Output of a DFT surrogate for materials that may not exist.

In2Ti4S11 (C2/c), (001) surface, from the bulk band edges; ML-r2SCAN; conduction band minimum below the vacuum level 5.31 eV
NaNb$_{3}$O$_{8}$(001) (P2$_{1}$/c, #14), from the bulk band edges; ML-HSE06; conduction band minimum below the vacuum level 4.58 eV
Y$_{2}$Ta$_{5}$Fe$_{3}$O$_{20}$(110) (Pm$\bar{3}$m, #221), from the bulk band edges; ML-HSE06; conduction band minimum below the vacuum level 4.60 eV
Ba2CoAlO5 (P21/c), (100) surface, from the bulk band edges; ML-HSE06; conduction band minimum below the vacuum level 1.98 eV
CdYCuSe$_{2}$S(011) (P$\bar{1}$, #2), from the bulk band edges; ML-HSE06; conduction band minimum below the vacuum level 3.87 eV
Bi$_{2}$AlSe$_{2}$FI$_{4}$(22$\bar{1}$) (P$\bar{1}$, #2), from the bulk band edges; ML-HSE06; conduction band minimum below the vacuum level 4.62 eV
MoO$_{2}$(310) (P4$_{2}$/mnm, #136), from the bulk band edges; ML-r2SCAN; conduction band minimum below the vacuum level 4.98 eV
SrLa2Ga2O7 (I4/mmm), (001) surface, from the bulk band edges; ML-r2SCAN; conduction band minimum below the vacuum level 0.87 eV
LiInSe$_{2}$(001) (I4$_{1}$/amd, #141), from the bulk band edges; ML-r2SCAN; conduction band minimum below the vacuum level 4.57 eV
Sc$_{2}$GaN$_{3}$(11$\bar{2}$6) (R3m, #160), from the bulk band edges; ML-HSE06; conduction band minimum below the vacuum level 1.80 eV
Gd$_{5}$In$_{3}$O$_{12}$(101) (I2$_{1}$2$_{1}$2$_{1}$, #24), from the bulk band edges; ML-r2SCAN; conduction band minimum below the vacuum level 2.47 eV
Na$_{3}$CeAs$_{2}$(01$\bar{1}$4) (P$\bar{3}$m1, #164), from the bulk band edges; ML-HSE06; conduction band minimum below the vacuum level 1.68 eV